Learned estimates of DFT results for real and hypothetical materials

ML-DFT (r2SCAN) run on InP3 on a Ge(111) substrate finished: γ_int = 0.58 J/m^2
ML-DFT (r2SCAN) run on Na on an AlN(000-1) substrate finished: γ_int = 1.86 J/m^2
ML-DFT (r2SCAN) run on YZn on a SiGe(110) substrate finished: γ_int = -0.72 J/m^2
ML-DFT (r2SCAN) run on YSb on AlN(000-1) finished: γ_int = 1.71 J/m^2
ML-DFT (r2SCAN) run on PdTe2 on a 6H-SiC(000-1) substrate finished: γ_int = 1.18 J/m^2
ML-DFT (r2SCAN) run on LaSi on a SiGe(110) substrate finished: γ_int = 0.37 J/m^2
ML-DFT (r2SCAN) run on CaSi on a BAs(001) substrate finished: γ_int = -0.25 J/m^2
ML-DFT (r2SCAN) run on Ca5Ge3 on a 4H-SiC(000-1) substrate finished: γ_int = 1.59 J/m^2
ML-DFT (r2SCAN) run on WB on Ga2AsSb(001) finished: γ_int = 1.79 J/m^2
ML-DFT (r2SCAN) run on WRh3 on InAlAs2(110) finished: γ_int = 0.66 J/m^2
ML-DFT (r2SCAN) run on TaIr3 on an InGaP2(001) substrate finished: γ_int = 0.89 J/m^2
ML-DFT (r2SCAN) run on YCu5 on an InAs(001) substrate finished: γ_int = 0.05 J/m^2
ML-DFT (r2SCAN) run on Zr3Au on an AlN(10-10) substrate finished: γ_int = 1.43 J/m^2
ML-DFT (r2SCAN) run on FePt on an AlP(001) substrate finished: γ_int = 0.97 J/m^2
ML-DFT (r2SCAN) run on RuO2 on a diamond(110) substrate finished: γ_int = 3.04 J/m^2
ML-DFT (r2SCAN) run on Zr3Ir on a GaAs(110) substrate finished: γ_int = -0.36 J/m^2
ML-DFT (r2SCAN) run on Gd3Si5 on a CdTe(110) substrate finished: γ_int = -0.07 J/m^2
ML-DFT (r2SCAN) run on Mo3Si on an AlP(001) substrate finished: γ_int = 1.53 J/m^2
ML-DFT (r2SCAN) run on Zr2Pd on a GaP(110) substrate finished: γ_int = -0.57 J/m^2
ML-DFT (r2SCAN) run on NbPd3 on Ga2AsSb(110) finished: γ_int = 0.23 J/m^2
ML-DFT (r2SCAN) run on Ta2AlC on a Ge(111) substrate finished: γ_int = 0.64 J/m^2
ML-DFT (r2SCAN) run on CaBi2 on a Ge(110) substrate finished: γ_int = 0.19 J/m^2
ML-DFT (r2SCAN) run on ZrPt3 on a CdS(0001) substrate finished: γ_int = 0.95 J/m^2
ML-DFT (r2SCAN) run on Pt5Ga3 on a Cd2SeTe(001) substrate finished: γ_int = 0.74 J/m^2